ML-r2SCAN gives tetragonal CuHf2Sb3 in P-4m2 a resistivity at 300 K of 37 μΩ cm.
ML-HSE06 on a learned potential's paths predicts that vacancy-mediated Bi self-diffusion in tetragonal silver bismuth sulfide (AgBiS2) in I41/amd (ion charge: 2, path: the easiest) has a migration barrier of 1.0 eV.
ML-r2SCAN predicts that Al0.44La0.35Ta0.21O1.71 glass (remark: a learned potential made the glass) has a formation energy of -3.3 eV/atom.
ML-r²SCAN+U predicts that a neutral missing O atom (v_{O}) in monoclinic strontium molybdate(IV) (SrMoO3) in C2/m (at the O-rich extreme) has a formation energy of 5.1 eV.